Surrogate-model predictions (not first-principles results).

## C8H16SnP6O2 (space group C2/c, #15)
ML-r²SCAN+rVV10 shifted to the HSE06 gap results
predicted blueshift of the absorption onset from the bandgap: 0.082 eV

## Br6CsF4Gd2H2Rb3 (space group P-1, #2)
ML-r²SCAN+rVV10 shifted to the HSE06 gap results
predicted blueshift of the absorption onset from the bandgap: 0.112 eV

## Rb2S6UY2 (space group P-1, #2)
ML-r²SCAN+rVV10 shifted to the HSE06 gap results
predicted blueshift of the absorption onset from the bandgap: 0.114 eV

## LiNa3O6Pu2 (space group C2/m, #12)
ML-r²SCAN shifted to the HSE06 gap results
predicted blueshift of the absorption onset from the bandgap: 0.081 eV

## Cl2I4NaRb2 (space group C2/m, #12)
ML-r²SCAN+rVV10 shifted to the HSE06 gap results
predicted blueshift of the absorption onset from the bandgap: 0.334 eV

## H4O5RbSb (space group P-1, #2)
ML-r²SCAN shifted to the HSE06 gap results
predicted blueshift of the absorption onset from the bandgap: 0.303 eV

## RbP2ClO8 (space group C2/m)
ML-r²SCAN shifted to the HSE06 gap results
predicted blueshift of the absorption onset from the bandgap: 0.141 eV

## Cl2Co2HfO3 (space group P21/m, #11)
ML-r²SCAN+U+rVV10 shifted to the HSE06 gap results
predicted blueshift of the absorption onset from the bandgap: 0.223 eV

## H9C9SBrO3 (space group P-1, #2)
ML-r²SCAN+rVV10 shifted to the HSE06 gap results
predicted blueshift of the absorption onset from the bandgap: 0.076 eV

## KSbSe3Sr (space group P21/m, #11)
ML-r²SCAN+rVV10 shifted to the HSE06 gap results
predicted blueshift of the absorption onset from the bandgap: 0.240 eV

## AgF6FePd (space group P42nm, #102)
ML-r²SCAN shifted to the HSE06 gap results
predicted blueshift of the absorption onset from the bandgap: 0.033 eV

## HgO12P2Sc2Sr3 (space group C2, #5)
ML-r²SCAN shifted to the HSE06 gap results
predicted blueshift of the absorption onset from the bandgap: 0.523 eV